Neural-network predictions (not simulated directly):

Task: estimate the ML-r2SCAN+rVV10 with HSE06 band edges result for a film of InN(11-20) on Nb<sub>2</sub>O<sub>5</sub>(100).
Answer: barrier height for electrons going from the substrate to the film -1.9 eV